Surrogate-model predictions

| Compound | Theory | Interface separation energy [J m⁻²] |
|---|---|---|
| Ti6O(10-10)/YH2(110) junction | surrogate r2SCAN+rVV10 | 2.65 |